Machine-learning estimates, not calculations

We ran surrogate HSE06 hybrid DFT on Ni on Hf's site next to interstitial Be in HfO2 (Pca21) (remark: shallow levels aren't counted) and found that its (2-/3-) triple acceptor level above the valence band is 5.04 eV.